Properties predicted by machine learning for known or invented materials (not simulated directly):

Calculations on HfLiRbBr6 [P-31c] with ML-r²SCAN+rVV10 yield a heat of formation of -1.7 eV/atom. Calculations on GdBeC2 [P42/mbc] with ML-r²SCAN yield an estimated band gap of 0.0 eV. With ML-r²SCAN, we obtain for a neutral Ge vacancy in Ti7Ge [Pma2] (Ge-rich) a ΔE_f of 3.7 eV. Calculations on amorphous Ge37P31Se32 with ML-r²SCAN+rVV10 (remark: a learned potential made the glass) yield a density of 4.2 g/cm^3. Calculations on amorphous La0.67Ta0.3Ga0.03O1.8 with ML-r²SCAN (remark: a learned potential made the glass) yield an estimated bandgap with tail states of 4.0 eV. With ML-G0W0 with spin-orbit coupling, we obtain for MgKSF [P6_3mc] an estimated band gap of 5.7 eV. With ML-r²SCAN+rVV10, we obtain for cubic LaZn(110) covered by orthorhombic ScAlN2(110) [wurtzite (10-10)] (remark: this method failed a lab check) a W_sep of 2.0 J m-2. With ML-r²SCAN+rVV10, we obtain for the (11-2) Ac6S5 surface [C2/m] a surface energy of 0.7 J m-2. With ML-r²SCAN and r²SCAN+rVV10, we obtain for Bi2MgCaSr [Cmc2_1] a static k value of 18. With ML-r²SCAN, we obtain for SnSb2O6Te [C2/m] a bulk modulus B_0 of 26 GPa. Calculations on amorphous Al0.77Si0.11La0.06Hf0.06O1.585 with ML-r²SCAN+rVV10 (remark: a learned potential made the glass) yield a Young's modulus (Y) of 136 GPa. Calculations on Pd12Sn6Mg4La3 [P-1] with ML-r²SCAN yield an elastic shear modulus of 32 GPa. Calculations on a Sc-for-Pd substitution in Pd3Ta2S8 [Pbam] (under the most favorable growth conditions for the defect) with ML-r²SCAN with HSE06 band edges (remark: further charges may be stable) yield a formation energy (E_F = E_g/2) of 1.2 eV. Calculations on a crystalline TaVC2/a-Al2O3 stack, interfacial oxygen 2 nm⁻² with ML-r²SCAN (remark: a learned potential made the glass) yield an unrelaxed W_ad of 2.3 J m-2. Calculations on Ga2CrVO6 [R3] with ML-r²SCAN+U (remark: without LO-TO splitting) yield a top zone-centre optical mode of 686 cm-1. With ML-r²SCAN+U, we obtain for CuGa3O6 [P-1] (remark: without LO-TO splitting) a top zone-centre optical mode of 749 cm-1.